Machine-learning estimates, not calculations

estimated DFT-HSE06 predicts that Sc on Y's site next to interstitial vanadium (V, which isn't a vacancy) in cubic Y2O3 (Ia-3) (remark: shallow levels aren't counted) has a (+/2+) level relative to the valence band maximum of 3.37 eV.
surrogate DFT-HSE06 predicts that Y on Si's site next to interstitial H in ZrSiO4 (I41/amd) (remark: shallow levels aren't counted) has a (2-/0) level relative to the valence band maximum of 5.14 eV.
ML-estimated DFT-HSE06 gives a Mn–P defect pair (Mn_Si–P_N) in β-Si3N4 (P6_3/m) (remark: shallow levels aren't counted) a (0/+) level relative to the valence band maximum of 1.6 eV.
estimated DFT-HSE06 gives a Mo–Sr defect pair (Mo_Hf–Sr_Hf) in HfO2 (Pca2_1) (remark: shallow levels aren't counted) a (5-/4-) level relative to the valence band maximum of 5.55 eV.
ML-predicted DFT-HSE06 predicts that an In–In defect pair (In_Al–In_Al) in alpha-Al2O3 (remark: shallow levels aren't counted) has a (2-/0) level relative to the valence band maximum of 7.53 eV.
surrogate DFT-HSE06 predicts that a Li–F defect pair (Li_Ti–F_i) in tetragonal TiSrO3 (remark: shallow levels aren't counted) has a (4-/2-) level relative to the valence band maximum of 1.37 eV.
surrogate DFT-HSE06 gives a B–Sr defect pair (B_Zr–Sr_Zr) in monoclinic ZrO2 (remark: shallow levels aren't counted) a (3-/-) level relative to the valence band maximum of 1.98 eV.
ML-estimated DFT-HSE06 gives S on O's site next to Y on Hf's site in HfZrO4 (Pc) (an ordered alloy) (remark: shallow levels aren't counted) a (5+/7+) level relative to the valence band maximum of 0.63 eV.
estimated DFT-HSE06 gives a Be–Zn defect pair (Be_In–Zn_In) in bixbyite In2O3 (remark: shallow levels aren't counted) a (0/+) level relative to the valence band maximum of 0.89 eV.
ML-estimated DFT-HSE06 predicts that a Zr–vacancy defect pair (Zr_B–V_N) in BN (F-43m) (remark: shallow levels aren't counted) has a (0/+) level relative to the valence band maximum of 2.96 eV.
surrogate DFT-HSE06 predicts that an Au–Co defect pair (Au_Si–Co_i) in 4H-SiC (remark: shallow levels aren't counted) has a (+/2+) level relative to the valence band maximum of 0.11 eV.
ML-predicted DFT-HSE06 gives a B–N defect pair (B_Si–N_Si) in zinc blende SiGe (F-43m) (compositionally ordered alloy) (remark: shallow levels aren't counted) a (2-/-) level relative to the valence band maximum of 1.02 eV.
ML-DFT-HSE06 gives a vacancy–Fe defect pair (V_O–Fe_i) in ceria (CeO2) (Fm-3m) (remark: shallow levels aren't counted) a (4+/5+) level relative to the valence band maximum of 1.13 eV.
surrogate DFT-HSE06 gives a Cd–H defect pair (Cd_Si–H_i) in zircon-type HfSiO4 (remark: shallow levels aren't counted) a (-/0) level relative to the valence band maximum of 1.4 eV.
ML-predicted DFT-HSE06 predicts that a Ge–Ti defect pair (Ge_Mg–Ti_Mg) in MgO (remark: shallow levels aren't counted) has a (2-/-) level relative to the valence band maximum of 6.05 eV.
surrogate DFT-HSE06 gives a P–Fe defect pair (P_Ga–Fe_i) in monoclinic Ga2O3 (remark: shallow levels aren't counted) a (+/2+) level relative to the valence band maximum of 3.15 eV.
ML-predicted DFT-HSE06 gives Li on Si's site next to Y on Si's site in alpha-quartz SiO2 (P3221) (remark: shallow levels aren't counted) a (0/+) level relative to the valence band maximum of 1.45 eV.
estimated DFT-HSE06 predicts that a Ge–vacancy defect pair (Ge_Ga–V_O) in ZnGaInO4 (P2/m) (compositionally ordered alloy) (remark: shallow levels aren't counted) has a (+/3+) level relative to the valence band maximum of 1.96 eV.
ML-estimated DFT-HSE06 gives a K–Mn defect pair (K_i–Mn_i) in CuAu-type GaInAs2 (compositionally ordered alloy) (remark: shallow levels aren't counted) a (+/2+) level relative to the valence band maximum of 0.28 eV.
surrogate DFT-HSE06 gives a W–Ni defect pair (W_Sn–Ni_i) in rutile SnO2 (remark: shallow levels aren't counted) a (+/2+) level relative to the valence band maximum of 2.22 eV.
ML-estimated DFT-HSE06 gives a Li–vacancy defect pair (Li_Si–V_O) in sinoite (Si2N2O) (remark: shallow levels aren't counted) a (3-/2-) level relative to the valence band maximum of 4.45 eV.
surrogate DFT-HSE06 predicts that a K–Lu defect pair (K_Sn–Lu_Sn) in tetragonal SnO (remark: shallow levels aren't counted) has a (2-/-) level relative to the valence band maximum of 0.33 eV.
ML-predicted DFT-HSE06 predicts that Mg on Mo's site next to N on S's site in 2H-MoS2 (P63/mmc) (remark: shallow levels aren't counted) has a (3-/2-) level relative to the valence band maximum of 1.19 eV.
surrogate DFT-HSE06 predicts that a Be–K defect pair (Be_i–K_i) in diamond (C) (remark: shallow levels aren't counted) has a (-/0) level relative to the valence band maximum of 5.11 eV.
ML-predicted DFT-HSE06 predicts that N on O's site next to interstitial Na in α-quartz GeO2 (P3121) (remark: shallow levels aren't counted) has a (0/+) level relative to the valence band maximum of 2.43 eV.
surrogate DFT-HSE06 predicts that a Lu–O defect pair (Lu_Ti–O_i) in rutile (TiO2) (remark: shallow levels aren't counted) has a (3-/-) level relative to the valence band maximum of 1.99 eV.
estimated DFT-HSE06 gives Y on Ge's site next to Zn on Ge's site in diamond-cubic Ge (Fd-3m) (remark: shallow levels aren't counted) a (-/0) level relative to the valence band maximum of 0.04 eV.
ML-estimated DFT-HSE06 predicts that a Sn–Be defect pair (Sn_Al–Be_i) in rhombohedral AlLaO3 (R-3c) (remark: shallow levels aren't counted) has a (+/3+) level relative to the valence band maximum of 4.33 eV.
ML-estimated DFT-HSE06 predicts that a Nb–Te defect pair (Nb_Zn–Te_S) in zinc blende ZnS (remark: shallow levels aren't counted) has a (-/0) level relative to the valence band maximum of 3.02 eV.
estimated DFT-HSE06 predicts that interstitial H next to interstitial vanadium (V, which isn't a vacancy) in cubic Sc2O3 (Ia-3) (remark: shallow levels aren't counted) has a (-/0) level relative to the valence band maximum of 5.12 eV.
estimated DFT-HSE06 gives a Ga–vacancy defect pair (Ga_F–V_Ca) in cubic CaF2 (remark: shallow levels aren't counted) a (0/2+) level relative to the valence band maximum of 3.76 eV.
ML-predicted DFT-HSE06 predicts that an Ag–N defect pair (Ag_Si–N_Si) in Si (remark: shallow levels aren't counted) has a (0/+) level relative to the valence band maximum of 0.19 eV.